Calculated results with some random noise added

When the Mg_Hf-Ti_Hf complex in HfO2 [Pca21] is calculated with approximate HSE06 (remark: the host may rearrange around Mg_Hf–Ti_Hf(0); the host may rearrange around Mg_Hf(0)), the binding energy of the neutral pair is 1.04 eV.